Estimates for ideal, clean interfaces

Compound; Functional; Work of separation (WoS) [J/m^2]
PdHg(110) on a Nb5Te4(110) substrate; ML-predicted r2SCAN+rVV10; 1.01
P213 CoSi(110) on Fm-3m Au(110); ML-predicted r2SCAN+rVV10; 2.55